These calculated values have been blurred a little, so none is exact

HfO2 (Pca21), vacancy-mediated N diffusion, polar orthorhombic, on O's site, paired with a vacancy of O, charge -1 / approximate r2SCAN (remark: The program warned of excitonic_instability at the lowest form or on the highest hop, so an electronic state may not be the lowest; At the highest saddle the closed shell isn't the lowest electronic state; If the spin changes on the way, to 2 unpaired electrons, the barrier in HSE06 could be as low as 3.03 eV) / rate-limiting migration barrier (along [0 0 1]): 2.73 eV